Surrogate-model predictions

Within estimated HSE06, Sb on Si's site next to interstitial Co in c-Si is found to have a E_B (neutral) of 0.06 eV.
Within ML-HSE, vanadium in an interstitial position adjacent to tungsten incorporated on the hafnium sublattice in o-hafnium dioxide (Pca2<sub>1</sub>, no. 29) is found to have a binding energy E<sub>b</sub> ((W<sub>Hf</sub>–vanadium<sub>i</sub>)[+2] formed from W<sub>Hf</sub>[+1] + vanadium<sub>i</sub>[+1], > 0 is attractive) of 0.61 eV.
Within surrogate HSE06, As on the C sublattice with the Fe_i defect as its nearest neighbour in C (Fd-3m) is found to have a neutral-state association energy of 2.6 eV.
Within surrogate HSE, Re substituting for Mo neighboring the vanadium interstitial in 2H-MoS2 (P6_3/mmc) is found to have a pair binding energy (> 0 is attractive) for Re_{Mo}^{•} + vanadium_{i}^{••} → (Re_{Mo}-vanadium_{i})^{•••} of -0.83 eV.
Within surrogate HSE06, a cobalt interstitial beside substitutional silver on the aluminum sublattice in 2H-AlN is found to have an energy lowering upon pairing, Ag_Al(-2) + Co_i(+1) → Ag_Al–Co_i(-1) of 1.69 eV.
Cl on C's site next to S on C's site in 4H-SiC was studied in ML-HSE06, where its fixed-charge binding energy for Cl_C(0) + S_C(0) → Cl_C–S_C(0) equals 0.72 eV.
Within ML-HSE06, the Na_Ga substitutional defect directly beside substitutional Zr on the Ga site in beta-Ga2O3 (remark: shallow levels aren't counted) is found to have a 0/-1 charge-state transition energy above the VBM of 1.02 eV.
Within ML-estimated HSE06, the Al_Zr-Fe_Zr complex in HfZrO4 (Pc) (an ordered alloy) (remark: shallow levels aren't counted) is found to have a E(-3/-4) − E_VBM of 5.34 eV.
Within surrogate HSE06, the Al_W-C_S pair in bulk 2H-WS2 is found to have a binding energy (positive if they attract) (Al_W(-1) + C_S(0) → Al_W–C_S(-1)) of 0.35 eV.
One Ba atom in place of a host In atom next to one Be atom in place of a host In atom in cubic InP (F-43m) was studied in ML-predicted HSE06, where its complex binding energy with E_F at the valence band's top equals 0.9 eV.
A defect pair of the vanadium interstitial and an oxygen interstitial in c-In2O3 was studied in ML-predicted HSE06, where its pairing energy for neutral defects (positive means attraction) equals 2.57 eV.
Within ML-estimated HSE06, P substituting for O paired with a F atom at an interstitial site in hexagonal La2O3 (remark: shallow levels aren't counted) is found to have a ε(0/-2) referenced to the valence band edge of 3.15 eV.
Phosphorus on the oxygen site next to rhenium at a gallium site in crystalline InGaZnO4, with Ga and Zn ordered in rows was studied in surrogate HSE06, where its pair binding energy (P_O(+5) + Re_Ga(+3) → P_O–Re_Ga(+8)) equals -2.68 eV.
The Te-on-O substitution immediately neighbouring the Cu interstitial in sapphire (Al2O3) was studied in ML-HSE06, where its pair binding energy at total charge +1 equals 0.64 eV.
Substitutional F on the S site and substitutional As on the S site on neighbouring sites in sphalerite (ZnS) was studied in estimated HSE06 (remark: shallow levels aren't counted), where its thermodynamic +1/0 level above the valence band equals 0.49 eV.
Within ML-estimated HSE06, the nearest-neighbour configuration of the B-on-Sn substitution and S at a site normally held by O in rutile SnO2 is found to have a binding energy in the neutral charge state of 1.93 eV.
Within ML-HSE06, the 1NN complex of the V_Ga defect with an extra Li atom between lattice sites in wurtzite GaN is found to have an energy released by the reaction v_Ga(-1) + Li_i(+1) → v_Ga–Li_i(0) of 1.84 eV.
Within surrogate HSE06, a potassium atom occupying a germanium site paired with a copper atom at an interstitial site in diamond-cubic Ge (Fd-3m) (remark: shallow levels aren't counted) is found to have a 0/-1 thermodynamic level (from VBM) of 0.49 eV.
The O monovacancy with a single Sc atom replacing Si as its nearest neighbour in α-quartz SiO2 was studied in ML-estimated HSE06 (remark: shallow levels aren't counted), where its energy of the +1/-1 transition above the valence band top equals 4.2 eV.
Within estimated HSE06, Ga on Hf's site next to P on Si's site in HfSiO4 (I41/amd) is found to have a binding energy of the neutral pair of 6.56 eV.
Interstitial Au with charge -1 in Cu2O (cuprite) was studied in ML-predicted r2SCAN, where its activation energy for migration equals 0.51 eV.
Interstitial S diffusion in ZrSiO4 (I41/amd) (zircon-type, charge 0) was studied in surrogate r2SCAN, where its long-range migration barrier equals 0.41 eV.
A nearest-neighbor pair of an iron atom at an interstitial site and carbon substituting for nitrogen in β-Si3N4 was studied in estimated HSE06, where its Fermi-level-dependent binding energy at the conduction band's bottom equals -0.49 eV.
Nb at a site normally held by Zn next to the H_i defect in zinc-blende ZnTe was studied in estimated HSE06 (remark: shallow levels aren't counted), where its energy of the +2/0 transition below the conduction band bottom equals 1.54 eV.
The V_Zr-C_i pair in baddeleyite (ZrO2) was studied in estimated HSE06 (remark: shallow levels aren't counted), where its ε(+2/0) above the valence band maximum equals 1.44 eV.
Mo substituting for Sc and a single Zr atom replacing Sc side by side in cubic Sc2O3 (Ia-3) was studied in surrogate HSE06 (remark: shallow levels aren't counted), where its charge transition level (+3/+2) below the conduction band minimum equals 3.37 eV.
The first-neighbour pair formed by one N atom in an interstitial position and one B atom in place of a host Si atom in zinc-blende SiGe (F-43m) (an ordered alloy) was studied in surrogate HSE06, where its binding energy (Fermi level at mid-gap) equals 0.55 eV.
Within estimated r2SCAN, Fe migration by the interstitial mechanism in ZnSe (F-43m) (zinc-blende, charge +2) is found to have a migration barrier of 0.56 eV.
Within estimated HSE06, the Cu_W-I_Se complex in 2H-WSe2 (P63/mmc) (remark: shallow levels aren't counted) is found to have a ε(-1/-2) measured down from the conduction band edge of 0.47 eV.
The -2 state of C(O) diffusing via V(O) in ZnO (P63mc) (wurtzite) was studied in ML-estimated r2SCAN, where its migration energy equals 2.76 eV.
Within ML-predicted HSE06, substitutional copper on the gallium sublattice next to magnesium substituting for gallium in zinc-blende GaAs (remark: shallow levels aren't counted) is found to have a transition level above valence band (0/-1) of 0.09 eV.
C on Ti's site next to Si on O's site in rutile TiO2 was studied in ML-predicted HSE06 (remark: shallow levels aren't counted), where its CBM-referenced depth of ε(0/-1) equals 0.41 eV.